triclinic Co20Y23 (space group P-1, triclinic); ML-r²SCAN; shear modulus 29 GPa
orthorhombic RhTe3 (space group Pnnm, orthorhombic); ML-r²SCAN+rVV10; shear modulus 36 GPa
hexagonal CGe3Mo5 (space group P63/mcm, hexagonal); ML-r²SCAN; shear modulus 103 GPa
ScAl4InCu4 (space group Pm); ML-r²SCAN; shear modulus 55 GPa